ML estimates for real and hypothetical materials (not first-principles results)

Calculations on Fm-3m NaF(100) on Pnma Zn3PN(001), fit 2 with ML-r²SCAN+rVV10 with HSE06 band edges yield a valence-band edge of NaF above that of Zn₃PN of -5.7 eV.

Calculations on a bilayer of ZnGaS₃ with ML-r²SCAN+rVV10 (remark: this method failed a lab check) yield an ideal work of separation of 0.30 J m-2.

With ML-r²SCAN+rVV10 with HSE06 band edges, we obtain for the Fm3̄m CaO (100)/Pm3̄m K₃AuO (100) heterojunction a valence-band edge of CaO above that of K₃AuO of -1.6 eV.

With ML-HSE06 with spin–orbit coupling, we obtain for the InAs–GaP₁₋ₓSbₓ (x = 0.5625) heterointerface, (001) orientation, at the in-plane lattice constant of InP (remark: this method failed a lab check) a valence-band edge of InAs above that of GaP₀.₄₃₇₅Sb₀.₅₆₂₅ of -0.2 eV.